Machine-learning estimates, not calculations

Calculations on Fm-3m Th(111) on Fm-3m Rh(111) with ML-predicted r2SCAN+rVV10 yield a W_sep of 5.1 J/m2.

Calculations on NbAs(101) deposited on OsP2(010) with ML-predicted r2SCAN+rVV10 (remark: this method failed a lab check: work of separation) yield a W_sep of 2.3 J/m2.

Calculations on Pm-3m Ti3AlN(100) on Fd-3m LiZn(110) with ML-predicted r2SCAN+rVV10 yield a W_sep of 2.1 J/m2.

With ML-predicted r2SCAN+rVV10, we obtain for Ba4Sb2O(001) deposited on SnSb2Te4(0001) a W_sep of 0.5 J/m2.

With ML-predicted r2SCAN+rVV10, we obtain for Au(111) deposited on AlN(0001)A (remark: this method failed a lab check: work of separation) a W_sep of 1.7 J/m2.

Calculations on P63/mmc Ru(0001) on P-3m1 Ti2O(10-10) with ML-predicted r2SCAN+rVV10 yield a W_sep of 5.8 J/m2.

Calculations on ε-GaSe(0001) deposited on Ba2ZnAs2(110) with ML-predicted r2SCAN+rVV10 yield a W_sep of 0.4 J/m2.

Calculations on P6/mmm LaGa2(10-12) on I4/mcm KInTe2(110) with ML-predicted r2SCAN+rVV10 (remark: this method failed a lab check: work of separation) yield a W_sep of 1.2 J/m2.

With ML-predicted r2SCAN+rVV10, we obtain for P-62m Pt2Ge(11-21) on P63/mmc Ti(0001) a W_sep of 5.1 J/m2.

With ML-predicted r2SCAN+rVV10, we obtain for Ni3C(01-12) deposited on Mo5Si3(110) a W_sep of 4.8 J/m2.

Calculations on a La(001)/B-terminated HfB2(0001) stack with ML-predicted r2SCAN+rVV10 (remark: this method has passed no lab check, and failed one on pairs that react) yield a W_sep of 4.4 J/m2.

With ML-predicted r2SCAN+rVV10, we obtain for YSi(010) deposited on Ag2SO4(111) (remark: this method failed a lab check: work of separation) a W_sep of 2.4 J/m2.

With ML-predicted r2SCAN+rVV10, we obtain for R-3m RbDyS2(11-20) on I4/mmm Bi2O2Se(101) a W_sep of 0.8 J/m2.

With ML-predicted r2SCAN+rVV10, we obtain for Ta5Si3(101) deposited on K2SO4(100) (remark: this method failed a lab check: work of separation) a W_sep of 0.9 J/m2.

With ML-predicted r2SCAN+rVV10, we obtain for Ni(111) on LaInO3(010) (orthorhombic perovskite structure) (remark: this method failed a lab check: a work of adhesion's change between two substrates) a W_sep of 2.2 J/m2.

With ML-predicted r2SCAN+rVV10, we obtain for I4/mcm TiSb2(110) on R-3m Y2C(10-14) a W_sep of 2 J/m2.

Calculations on Pnnm RuAs2(101) on F-43m NbFeSb(110) with ML-predicted r2SCAN+rVV10 yield a W_sep of 2.8 J/m2.

With ML-predicted r2SCAN+rVV10, we obtain for P63/mmc RhTe(10-10) on P-3m1 Ba5Ta4O15(0001) (remark: this method failed a lab check: work of separation) a W_sep of 0.3 J/m2.

Calculations on In(101) deposited on Cd(10-10) with ML-predicted r2SCAN+rVV10 yield a W_sep of 1 J/m2.

With ML-predicted r2SCAN+rVV10, we obtain for LaSF(001) deposited on SrHCl(001) a W_sep of 0.9 J/m2.

With ML-predicted r2SCAN+rVV10, we obtain for Ta(100) deposited on Rb2O(110) (remark: this method failed a lab check: work of separation) a W_sep of 1.7 J/m2.

Calculations on P63/mmc La(0001) on P21/c Pt5Se4(001) with ML-predicted r2SCAN+rVV10 yield a W_sep of 2.7 J/m2.

With ML-predicted r2SCAN+rVV10, we obtain for YNi2(100) deposited on Ar(100) (remark: this method failed a lab check: work of separation) a W_sep of 0.2 J/m2.

Calculations on Ge(110) deposited on GaP(100) with ML-predicted r2SCAN+rVV10 yield a W_sep of 1.6 J/m2.